Estimated by a model fitted to DFT

estimated r2SCAN+rVV10 predicts that BiPO₄(101̄0) deposited on hexagonal MoTe₂(0001) has an interfacial work of separation of 0.18 J/m^2.

estimated r2SCAN+rVV10 gives Rh(111) deposited on ZnPtF₆(011̄2) (remark: this method failed a lab check: work of separation) an interfacial work of separation of 0.86 J/m^2.

estimated r2SCAN+rVV10 gives NdSF(001) deposited on SrTiN₂(001) an interfacial work of separation of 1.05 J/m^2.

estimated r2SCAN+rVV10 gives SrTiO₃(100) deposited on RuS₂(100) an interfacial work of separation of 0.93 J/m^2.

estimated r2SCAN+rVV10 predicts that Ta(110) deposited on HfW₂(111) has an interfacial work of separation of 6.05 J/m^2.

estimated r2SCAN+rVV10 predicts that the K(110)/Ga-terminated Ti₂GaC(0001) (211 MAX structure) interface (remark: this method has passed no lab check, and failed one on pairs that react) has an interfacial work of separation of 0.89 J/m^2.

estimated r2SCAN+rVV10 predicts that CoSi₂(110) deposited on Ru₅Si₃(100) has an interfacial work of separation of 4.19 J/m^2.

estimated r2SCAN+rVV10 predicts that CoSi₂(111) deposited on NdB₆(111) has an interfacial work of separation of 1.97 J/m^2.

estimated r2SCAN+rVV10 gives SrTiO₃(100) deposited on Cu₂ZnSnS₄(001) an interfacial work of separation of 1.17 J/m^2.

estimated r2SCAN+rVV10 predicts that P-3m1 SiTe2(10-10) on P-6m2 GaSe(0001) (remark: this method failed a lab check: work of separation) has an interfacial work of separation of 0.22 J/m^2.

estimated r2SCAN+rVV10 gives ZrSi₂(001) deposited on Pt₂Si(101) an interfacial work of separation of 3.03 J/m^2.

estimated r2SCAN+rVV10 gives I4/mcm Ta5Ge3(101) on P63/mmc Zr3Al3C5(0001) an interfacial work of separation of 2.77 J/m^2.

estimated r2SCAN+rVV10 gives Co₂AlSi₂(0001) deposited on ScGe(001) an interfacial work of separation of 2.43 J/m^2.

estimated r2SCAN+rVV10 gives P312 SrGeTeO6(11-20) on R-3c NdAlO3(0001) an interfacial work of separation of 2.06 J/m^2.

estimated r2SCAN+rVV10 predicts that P-62m CaP(10-10) on I4/m CsAgO(110) has an interfacial work of separation of 0.9 J/m^2.

estimated r2SCAN+rVV10 predicts that MoP(101̄0) deposited on Cu₂ZnSnSe₄(100) (remark: this method failed a lab check: work of separation) has an interfacial work of separation of 0.84 J/m^2.